Estimates, from a fitted model

# ML-estimated mean atomic volume [Å³]; ML-estimated formation energy [eV/atom]; ML-estimated thermal conductivity [W/(m K)]
EuIn4Pt, 23.8, -0.60, 26
orthorhombic Mn<sub>2.92</sub>Ca<sub>0.08</sub>Sn<sub>2</sub> [Pnma, No. 62], 17.52, -0.11, 5.3
Rb2AsAgS4, 28.6, -0.73, 0.62
F<sub>2</sub>LiO<sub>8</sub>Sc<sub>3</sub>Si<sub>2</sub>, 11.29, -3.6, 3.8
AuPb<sub>2</sub>SbSe<sub>3</sub>Te<sub>2</sub>, 28.3, -0.28, 0.40
LiSr2Nb3O10, 13.10, -3.0, 1.5
hexagonal AlCaCeF<sub>6</sub> [P6<sub>3</sub>22, No. 182], 14.80, -3.9, 1.9
BaGd6H2La6O26Si3 [P6mm], 14.13, -3.5, 1.6
F<sub>2</sub>In<sub>2</sub>O<sub>11</sub>STe<sub>2</sub>, 13.55, -1.6, 2.6
Al<sub>2</sub>Dy<sub>2</sub>Na<sub>2</sub>O<sub>7</sub>, 12.62, -3.3, 2.2
BrCdO<sub>6</sub>TbW<sub>2</sub>, 15.26, -2.3, 2.5
Nd<sub>0.01</sub>Au<sub>0.99</sub>, 17.14, -0.01, 210
AgLaO<sub>12</sub>V<sub>4</sub>, 14.00, -2.5, 1.5
monoclinic CdF<sub>12</sub>O<sub>8</sub>S<sub>4</sub>Sb<sub>2</sub> [P2<sub>1</sub>/c, No. 14], 15.47, -1.8, 0.8
Gd2Rh5CuGa2, 16.14, -0.73, 18
NdH₃CSeO₇, 11.43, -1.7, 1.2
H<sub>12</sub>KN<sub>4</sub>RbSe<sub>3</sub>, 13.76, -0.37, 1.2
cubic Cd<sub>0.97</sub>Zn<sub>0.03</sub>O [Fm-3m, No. 225], 12.89, -1.3, 5.9
H<sub>4</sub>C<sub>8</sub>SeI<sub>2</sub>Cl<sub>4</sub>, 18.21, 0.01, 1.7
CuS<sub>6</sub>Se<sub>2</sub>Sr, 23.5, -0.53, 1.1
IN<sub>8</sub>Si<sub>2</sub>Tb<sub>3</sub>, 14.89, -1.3, 3.8
Sc2MgO4, 11.70, -3.7, 11
orthorhombic F<sub>4</sub>GeHg [Pnma, No. 62], 16.58, -2.2, 0.9
monoclinic SiC<sub>4</sub>H<sub>16</sub> [C2/m, No. 12], 9.82, -0.14, 3.1
ZnPH<sub>8</sub>C<sub>6</sub>ClO<sub>3</sub>, 11.29, -0.49, 1.5
F<sub>3</sub>H<sub>6</sub>OSe<sub>2</sub>SiYb, 13.37, -1.5, 1.3
C<sub>4</sub>Cl<sub>3</sub>H<sub>9</sub>N<sub>5</sub>Sb<sub>3</sub>, 14.61, -0.05, 1.6
Ag<sub>4</sub>MoN<sub>2</sub>O<sub>2</sub>, 15.44, -0.31, 1.1
CuGaO<sub>4</sub>, 11.22, -1.0, 7.5
hexagonal Sr<sub>2</sub>Mg<sub>16.3</sub>Ge<sub>0.7</sub> [P6<sub>3</sub>/mmc, No. 194], 25.6, -0.09, 24
Tm2Al4Si2O13, 10.39, -3.5, 4.2
RbY(SeO3)Br2, 25.0, -2.1, 1.1